According to ML-r²SCAN+rVV10, amorphous Ga24Sb2Se74 (remark: a learned potential made the glass) has a mass density of 4.56 g/cm3.

According to ML-DFT-r2SCAN, a neutral O vacancy in Sr2DyNbO6 in P21/c (O-rich) has a defect formation enthalpy ΔH_f of 6.87 eV.

According to ML-DFT-r2SCAN, ω-phase Al7Cu2Fe has an ω_p of 2.80 eV.

At the ML-DFT-r2SCAN level, an amorphous SiO2–HfO2 dielectric stack incorporating a layer of Ag–Ti–O with cation fractions of 75% Ag and 25% Ti (remark: a learned potential made the glass; this method failed a lab check; the HfO2 is largely crystalline) shows a V_th shift of -0.859 V.